Formula; Functional; Valence offset (film less substrate) [eV]
P42/mmc PtS(110) on P42/mnm TiO2(110); ML-r²SCAN+rVV10 with HSE06 band edges; 2.37
BaHCl(101)/InGaAs₂(100) [zincblende (110)] heterointerface; ML-r²SCAN+rVV10 with HSE06 band edges; -2.61
Pn-3m SiC2N4(110) on P63/mmc CuScO2(11-22), fit 3; ML-r²SCAN+rVV10 with HSE06 band edges; -1.45
Ba₃P₂O₈(0001)/ScAlN₂(010) [wurtzite (10-10)] heterointerface; ML-r²SCAN+rVV10 with HSE06 band edges; -2.94
BaTiF₆(101̄0)/GaSb(110) heterointerface; ML-r²SCAN+rVV10 with HSE06 band edges; -6.27
Fm-3m LaP(100) on P3121 Te(10-10); ML-r²SCAN+rVV10 with HSE06 band edges; -0.20
Pnma Sr2Si(100) on Imma Zn2SnO4(010) [spinel (110)]; ML-r²SCAN+rVV10 with HSE06 band edges; 2.56
hexagonal GaN(112̄0)/WSe₂(0001) heterointerface; ML-r²SCAN+rVV10 with HSE06 band edges; -1.19
TiPtGe(100)/BaF₂(110) heterointerface; ML-r²SCAN+rVV10 with HSE06 band edges; 5.75
In₂O₃(110)/WSe₂(0001) heterointerface; ML-r²SCAN+rVV10 with HSE06 band edges; -1.55
CaO(100)/Na₃OCl(100) heterointerface; ML-r²SCAN+rVV10 with HSE06 band edges; 0.03
Sc₂O₃(110)/SeO₂(100) heterointerface; ML-r²SCAN+rVV10 with HSE06 band edges; 0.99